Compound & Functional & Remark & Electron barrier from the first layer into the second [eV] \\
\hline
Cd$_x$Mg$_{1-x}$Te (x = 0.125)–MgSe$_{1-x}$Te$_x$ (x = 0.1875) heterointerface (substrate: CdTe(001)) & ML-HSE06 + spin-orbit coupling & this method failed a lab check & -0.45 \\
GaAs$_{1-x}$P$_x$ (x = 0.3125)–In$_x$Al$_{1-x}$P (x = 0.5625) heterointerface (substrate: AlP$_{0.75}$Sb$_{0.25}$(001)) & ML-HSE06 + spin-orbit coupling & this method failed a lab check & 0.00 \\
In$_x$Ga$_{1-x}$As (x = 0.75)–Al$_x$Ga$_{1-x}$Sb (x = 0.4375) heterointerface (substrate: Hg$_{0.625}$Zn$_{0.375}$Te(001)) & ML-HSE06 + spin-orbit coupling & this method failed a lab check & 1.19 \\
In0.4375Ga0.5625As/In0.3125Al0.1875Ga0.5As on In0.625Al0.375As(001) & ML-HSE06 + spin-orbit coupling & this method failed a lab check & 0.25 \\
InAs$_{1-x}$P$_x$ (x = 0.25)–Hg$_{0.6875}$Mg$_{0.3125}$S$_{0.9375}$Se$_{0.0625}$ heterointerface (substrate: InSb(001)) & ML-HSE06 + spin-orbit coupling & this method failed a lab check & -0.03 \\
Si$_{1-x}$Ge$_x$ (x = 0.4375)–Si$_{1-x}$Ge$_x$ (x = 0.6875) heterointerface (substrate: InP(001)) & ML-HSE06 + spin-orbit coupling & this method failed a lab check & 0.18 \\
In$_{0.125}$Ga$_{0.875}$As$_{0.1875}$Sb$_{0.8125}$–In$_{0.3125}$Al$_{0.6875}$As$_{0.4375}$Sb$_{0.5625}$ heterointerface (substrate: GaSb(001)) & ML-HSE06 + spin-orbit coupling & this method failed a lab check & 0.49 \\
In$_x$Ga$_{1-x}$P (x = 0.0625)–Al$_{0.5625}$Ga$_{0.4375}$As$_{0.4375}$P$_{0.5625}$ heterointerface (substrate: Si$_{0.75}$Ge$_{0.25}$(001)) & ML-HSE06 + spin-orbit coupling & this method failed a lab check & -0.10 \\
Si$_{1-x}$Ge$_x$ (x = 0.5625)–GaP$_{1-x}$Sb$_x$ (x = 0.5) heterointerface (substrate: InP(001)) & ML-HSE06 + spin-orbit coupling & this method failed a lab check & 0.60 \\
Mg$_x$Zn$_{1-x}$O (x = 0.0625)–In$_{0.1875}$Al$_{0.5}$Ga$_{0.3125}$N heterointerface (substrate: GaN(10$\bar{1}$0)) & ML-HSE06 + spin-orbit coupling & this method failed a lab check & 0.28 \\
Hg$_x$Cd$_{1-x}$Se (x = 0.25)–In$_x$Al$_{1-x}$As (x = 0.25) heterointerface (substrate: GaSb(001)) & ML-HSE06 + spin-orbit coupling & this method failed a lab check & 1.01 \\
Si$_{1-x}$Ge$_x$ (x = 0.875)–Si$_{1-x}$Ge$_x$ (x = 0.34375) heterointerface (substrate: Si$_{0.25}$Ge$_{0.75}$(001)) & ML-HSE06 + spin-orbit coupling & this method failed a lab check & -0.47 \\
Al$_x$Ga$_{1-x}$N (x = 0.625)–In$_{0.125}$Al$_{0.125}$Ga$_{0.75}$N heterointerface (substrate: Al$_{0.375}$Ga$_{0.625}$N(0001)) & ML-HSE06 + spin-orbit coupling & this method failed a lab check & -1.00 \\
CdS/Al0.125Ga0.875As0.9375P0.0625 on InP(001) & ML-HSE06 + spin-orbit coupling & this method failed a lab check & 0.33 \\
GaAs–Al$_{0.3125}$Ga$_{0.6875}$As$_{0.75}$Sb$_{0.25}$ heterointerface (substrate: GaAs(001)) & ML-HSE06 + spin-orbit coupling & this method failed a lab check & 0.29 \\
In$_x$Al$_{1-x}$N (x = 0.3125)–In$_x$Ga$_{1-x}$N (x = 0.1875) heterointerface (substrate: In$_{0.1875}$Ga$_{0.8125}$N(10$\bar{1}$0)) & ML-HSE06 + spin-orbit coupling & this method failed a lab check & -0.34 \\